Estimates for ideal, clean interfaces

- Pm-3m Ti3InN(111) on Pm-3m PdCu3(111): surrogate r2SCAN+rVV10 work of separation W$_{sep}$ 3.61 J m-2
- YSi(010) (Cmcm)/Y$_3$Ge$_5$(001) (Fdd2): surrogate r2SCAN+rVV10 work of separation W$_{sep}$ 2.05 J m-2
- Sr(111) deposited on Zr-ended ZrB$_2$(0001): surrogate r2SCAN+rVV10 (remark: this method has passed no lab check, and failed one on pairs that react) work of separation W$_{sep}$ 1.73 J m-2
- GaP(111)B (F$\bar{4}$3m)/Tb$_2$O$_2$Te(101) (I4/mmm): surrogate r2SCAN+rVV10 work of separation W$_{sep}$ 1.2 J m-2
- Fm-3m AcH2(110) on Pnma CsPbBr3(010): surrogate r2SCAN+rVV10 (remark: this method failed a lab check: work of separation) work of separation W$_{sep}$ 1.3 J m-2
- Ni$_3$B(011) (Pnma)/BaNb$_2$O$_6$(010) (C222$_1$): surrogate r2SCAN+rVV10 (remark: this method failed a lab check: work of separation) work of separation W$_{sep}$ 1.41 J m-2
- Al$_3$Sc(111) deposited on SnO$_2$(110): surrogate r2SCAN+rVV10 (remark: this method failed a lab check: a work of adhesion's change between two substrates) work of separation W$_{sep}$ 2.24 J m-2
- Pm-3m CsAu(110) on F-43m GaSb(100): surrogate r2SCAN+rVV10 work of separation W$_{sep}$ 0.74 J m-2
- P63/mcm Y5Si3(0001) on P63/mmc MoS2(0001): surrogate r2SCAN+rVV10 (remark: this method failed a lab check: work of separation) work of separation W$_{sep}$ 1.41 J m-2
- Pnnm Ti2Se(010) on R-3m SmSI(0001): surrogate r2SCAN+rVV10 (remark: this method failed a lab check: work of separation) work of separation W$_{sep}$ 0.89 J m-2
- Sr$_2$Nb$_5$O$_9$(001) (P4/mmm)/BaBiO$_3$(111) (C2/m): surrogate r2SCAN+rVV10 (remark: this method failed a lab check: work of separation) work of separation W$_{sep}$ 2.57 J m-2
- HoMg(100) (Pm$\bar{3}$m)/NiO(100) (Fm$\bar{3}$m): surrogate r2SCAN+rVV10 (remark: this method failed a lab check: work of separation) work of separation W$_{sep}$ 2.04 J m-2